Estimates for ideal, clean interfaces

Task: estimate the surrogate r²SCAN+rVV10 result for P4/nmm LaSF (101) on top of Fm3̄m CaSe (100).
Answer: work of separation 1.05 J/m²

Q: What does surrogate r²SCAN+rVV10 give for Ccce AuSn₄ (010) on top of I2₁3 Hg₃S₂Cl₂ (100) (remark: this method failed a lab check: work of separation)?
A: The work of separation is 0.72 J/m².

Task: estimate the surrogate r²SCAN+rVV10 result for P4/mmm MnIr (112) on top of I4₁/a CaWO₄ (001) (remark: this method failed a lab check: work of separation).
Answer: work of separation 1.05 J/m²

Task: estimate the surrogate r²SCAN+rVV10 result for P42/mnm MgH2(110) on Cmc21 BaZnF4(010).
Answer: work of separation 0.62 J/m²

Task: estimate the surrogate r²SCAN+rVV10 result for P3̄m1 MgAl₂C₂ (0001) on top of I4₁/amd CaCrO₄ (101).
Answer: work of separation 1.2 J/m²

Task: estimate the surrogate r²SCAN+rVV10 result for C2/c Cu₆Sn₅ (001) on top of Pm3̄m ZrIr₃ (100).
Answer: work of separation 3.96 J/m²

Task: estimate the surrogate r²SCAN+rVV10 result for Im3̄m W (110) on top of R3̄c InF₃ (101̄4) (remark: this method failed a lab check: work of separation).
Answer: work of separation 2.04 J/m²

Task: estimate the surrogate r²SCAN+rVV10 result for Pm-3m SrMg(111) on P63/mmc RhTe(10-10).
Answer: work of separation 2.05 J/m²

Q: What does surrogate r²SCAN+rVV10 give for R3̄m HgIn (011̄2) on top of Fddd TiGe₂ (010)?
A: The work of separation is 1.32 J/m².

Q: What does surrogate r²SCAN+rVV10 give for Fm3̄m Ir (110) on top of P4₁2₁2 Ti₅Si₄ (101)?
A: The work of separation is 5.76 J/m².

Q: What does surrogate r²SCAN+rVV10 give for Pm3̄m Fe₄N (110) on top of Fm3̄m Mg₂Si (111) (remark: this method failed a lab check: work of separation)?
A: The work of separation is 2.17 J/m².

Task: estimate the surrogate r²SCAN+rVV10 result for Fm3̄m TmN (100) on top of Fm3̄m KF (100).
Answer: work of separation 0.33 J/m²

Q: What does surrogate r²SCAN+rVV10 give for P4/mmm CuAu(110) on P63/mmc Ti(10-11)?
A: The work of separation is 4.02 J/m².

Task: estimate the surrogate r²SCAN+rVV10 result for I4/mmm In(101) on I41/amd BaCu2O2(001) (remark: this method failed a lab check: work of separation).
Answer: work of separation 1.15 J/m²

Q: What does surrogate r²SCAN+rVV10 give for I4̄ Cu₂ZnSnSe₄ (100) on top of P4/nmm PbClF (001)?
A: The work of separation is 0.29 J/m².

Task: estimate the surrogate r²SCAN+rVV10 result for I4/mmm TiAl₃ (112) on top of P6/mmm LaCu₂ (101̄1).
Answer: work of separation 2.36 J/m²

Task: estimate the surrogate r²SCAN+rVV10 result for P4/nmm BaZrN₂ (001) on top of Immm Sr₂PdO₃ (001).
Answer: work of separation 1.11 J/m²

Task: estimate the surrogate r²SCAN+rVV10 result for AgMg (110) on top of NbC (001) (remark: this method has passed no lab check, and failed one on pairs that react).
Answer: work of separation 1.58 J/m²

Task: estimate the surrogate r²SCAN+rVV10 result for Pm3̄m VIr₃ (100) on top of P3̄m1 Co₂AlSi₂ (011̄1).
Answer: work of separation 5.55 J/m²

Q: What does surrogate r²SCAN+rVV10 give for R3̄m MoB₂ (101̄1) on top of P6/mmm TaB₂ (101̄1)?
A: The work of separation is 4 J/m².

Q: What does surrogate r²SCAN+rVV10 give for P213 RuSi(110) on Pn-3m Ag2O(110)?
A: The work of separation is 3.24 J/m².

Task: estimate the surrogate r²SCAN+rVV10 result for I4/mcm KN₃ (100) on top of P3̄m1 CaO₂H₂ (0001).
Answer: work of separation 0.35 J/m²

Task: estimate the surrogate r²SCAN+rVV10 result for P4/mmm NbIr(101) on R-3m KErTe2(10-14) (remark: this method failed a lab check: work of separation).
Answer: work of separation 1.58 J/m²

Task: estimate the surrogate r²SCAN+rVV10 result for Fd3̄m HfMo₂ (110) on top of I4̄2m Cu₂ZnGeS₄ (110) (remark: this method failed a lab check: work of separation).
Answer: work of separation 2.97 J/m²

Task: estimate the surrogate r²SCAN+rVV10 result for TiAl(101) on N-ended Ta2N(11−21) (ε-Fe2N structure) (remark: this method has passed no lab check, and failed one on pairs that react).
Answer: work of separation 3.38 J/m²

Q: What does surrogate r²SCAN+rVV10 give for Cmce CoGe2(110) on Pnma BaCO3(001) (remark: this method failed a lab check: work of separation)?
A: The work of separation is 0.91 J/m².

Q: What does surrogate r²SCAN+rVV10 give for Cmcm YGe(010) on P-3m1 Ta2C(10-10)?
A: The work of separation is 3.7 J/m².

Task: estimate the surrogate r²SCAN+rVV10 result for Cu (111) on top of Nb₂C (011̄2) (remark: this method has passed no lab check, and failed one on pairs that react).
Answer: work of separation 3.13 J/m²

Task: estimate the surrogate r²SCAN+rVV10 result for Al₃Sc (111) on top of NiSi₂ (110) (remark: this method has passed no lab check, and failed one on pairs that react).
Answer: work of separation 2.38 J/m²

Task: estimate the surrogate r²SCAN+rVV10 result for I4/mcm CoSn₂ (110) on top of Fd3̄m NdMg₂ (100).
Answer: work of separation 2.46 J/m²

Task: estimate the surrogate r²SCAN+rVV10 result for P6₃/mmc Lu (0001) on top of P3̄1m PbSb₂O₆ (112̄0) (remark: this method failed a lab check: work of separation).
Answer: work of separation 5.56 J/m²

Q: What does surrogate r²SCAN+rVV10 give for Pb(001) on Ta2C(0001) (anti-CdI2 structure) (remark: this method has passed no lab check, and failed one on pairs that react)?
A: The work of separation is 2.56 J/m².